ML-r²SCAN gives Zr10Sb7 [P-31m] a formation energy of -0.80 eV per atom.

ML-r²SCAN+rVV10 gives the VSe2/ML BiOBr junction a unrelaxed work of separation of 0.24 J/m².

ML-r²SCAN gives one fluorine and one manganese atom with their lattice sites swapped in MnF2 [P42/mnm] (charge: 0) an energy to exchange two nearby atoms of 3.27 eV.

ML-HSE gives Al0.5Si0.41Ta0.09O1.79 glass (remark: a learned potential made the glass) a predicted gap with tail states of 5.30 eV.

ML-r²SCAN and HSE06 gives Sr2ScPaO6 [P21/c] a static dielectric constant of 20.2.

ML-r²SCAN with HSE06 band edges gives an As vacancy (V_As) in Cs4CdSbAs [R3m] (remark: further charges may be stable) a transition level above valence band (+1/0) of 1.14 eV.

ML-r²SCAN+rVV10 predicts that the (10-1) surface of Au6GaGe2 [C2/c] has a work function of 4.77 eV.

ML-r²SCAN+rVV10 predicts that Sr6RhP2Br3 [Pbcn] has a hole mass of 6.4 m_e.